CuDySe3Sn in Pnma
functional: ML-r2SCAN
Debye characteristic temperature: 222 K

Co2ZnIn5 in P42/m
functional: ML-r2SCAN
Debye characteristic temperature: 305 K

Br<sub>6</sub>K<sub>2</sub>Te in Fm-3m, No. 225
functional: ML-r2SCAN+rVV10
Debye characteristic temperature: 149 K

SnYbZn in P6<sub>3</sub>mc, No. 186
functional: ML-r2SCAN
Debye characteristic temperature: 255 K

Sc3Ru2Rh in P-3m1
functional: ML-r2SCAN
Debye characteristic temperature: 389 K

Au<sub>4</sub>Y<sub>3</sub>Zn<sub>4</sub> in Immm, No. 71
functional: ML-r2SCAN
Debye characteristic temperature: 180 K

F<sub>3</sub>Y in R-3, No. 148
functional: ML-r2SCAN
Debye characteristic temperature: 329 K

CHgNbZr in P-3m1, No. 164
functional: ML-r2SCAN
Debye characteristic temperature: 366 K

HfRuTm in Pnma, No. 62
functional: ML-r2SCAN
Debye characteristic temperature: 204 K

Tb2Nd2Hf3Sc9Pd6 in P4/mmm
functional: ML-r2SCAN
Debye characteristic temperature: 242 K

CGeSc<sub>3</sub> in Cmcm, No. 63
functional: ML-r2SCAN
Debye characteristic temperature: 534 K

Zr6ZnIn5 in Cmmm
functional: ML-r2SCAN
Debye characteristic temperature: 308 K

NbO<sub>4</sub>Tl in P2/c, No. 13
functional: ML-r2SCAN+U
Debye characteristic temperature: 355 K

B<sub>4</sub>CaNi in I4/mmm, No. 139
functional: ML-r2SCAN
Debye characteristic temperature: 881 K

ScCoNiAs2 in P-6m2
functional: ML-r2SCAN
Debye characteristic temperature: 385 K

Mg<sub>3</sub>Rb<sub>2</sub>S<sub>4</sub> in Ibam, No. 72
functional: ML-r2SCAN+rVV10
Debye characteristic temperature: 283 K

Ca3Fe2B2N3 in I4/mmm
functional: ML-r2SCAN
Debye characteristic temperature: 595 K

Co<sub>3</sub>MgO<sub>14</sub>P<sub>4</sub> in P2<sub>1</sub>/c, No. 14
functional: ML-r2SCAN+U
Debye characteristic temperature: 561 K

Cr<sub>2</sub>O<sub>9</sub>Sr<sub>3</sub>Zr in C2, No. 5
functional: ML-r2SCAN+U
Debye characteristic temperature: 642 K

Ca12Cu9BiB3Se in P1
functional: ML-r2SCAN
Debye characteristic temperature: 276 K

FLa3Ga2 in C2/m
functional: ML-r2SCAN+rVV10
Debye characteristic temperature: 229 K

NbCoNiPt in P-3m1
functional: ML-r2SCAN
Debye characteristic temperature: 392 K

Ag<sub>2</sub>GeSc<sub>2</sub>Sn in Imm2, No. 44
functional: ML-r2SCAN
Debye characteristic temperature: 304 K

BeCMn<sub>2</sub> in R-3m, No. 166
functional: ML-r2SCAN
Debye characteristic temperature: 666 K